Sr₂BaSb₂(011) surface (No. 62) / ML-r2SCAN+rVV10 / ionization energy: 3.03 eV